Note: every value here is a machine-learned estimate of the named method's result; none was calculated or measured. Some random noise has been added.

If ML-predicted r²SCAN is used for Sn on a host lattice site at the junction of Pb and Si(001) (remark: an idealized interface), the resulting minimum segregation energy (interface minus semiconductor interior, at the most favourable site) is about -0.7 eV.
Note that the ML-predicted r²SCAN interface segregation energy (lowest-energy interface site minus semiconductor bulk site) for the C_Si substitutional defect at the junction of Lu5Si3 and Si(001) (remark: an idealized interface) is about -0.99 eV.
We consider the Mg-on-Si substitution at the Lu/SiGe(110) interface (remark: an idealized interface), for which the ML-predicted r²SCAN segregation energy (energy change on moving the dopant from inside the semiconductor to its most stable interface site) is about -2.20 eV.
The value we adopt for the ML-predicted r²SCAN segregation energy (final minus initial energy as the dopant leaves the semiconductor interior for the best interface site) of a single Pt interstitial at the Si(001) face beneath a layer of ScAs (remark: an idealized interface) is -2.1 eV.
For a single Se atom replacing Ge at the Ge(110) face beneath a layer of Ag (remark: an idealized interface), the segregation energy (dopant energy at the best interface site minus that inside the semiconductor) at the ML-predicted r²SCAN level of theory is -2.1 eV.
Note that the ML-predicted r²SCAN segregation energy per atom (most stable interface position minus a position inside the semiconductor) for the Sn_Si substitutional defect at an interface site in the PdSi/Si(110) stack (remark: an idealized interface) is -0.9 eV.
